Properties predicted by machine learning for materials that may not exist (not calculations)

We ran ML-r²SCAN+rVV10 with HSE06 band edges on the bismuth iridate (111)/Ba2NF(10-14) contact (remark: this method failed a lab check) and found that its electron barrier is 0.85 eV. We ran ML-r²SCAN+rVV10 with HSE06 band edges on the zirconium trialuminide (101)/InGaAs2(112) [zincblende (110)] contact, lattice match 3 (remark: this method failed a lab check) and found that its electron barrier is 0.02 eV. When the copper germanium telluride (010)/lithium peroxide (10-10) contact is calculated with ML-r²SCAN+rVV10 with HSE06 band edges (remark: this method failed a lab check), the electron barrier is 3.24 eV. We ran ML-r²SCAN+rVV10 with HSE06 band edges on I4/mcm Co2B(101) on R-3m RbLuS2(0001) (remark: this method failed a lab check) and found that its electron barrier is 3.05 eV.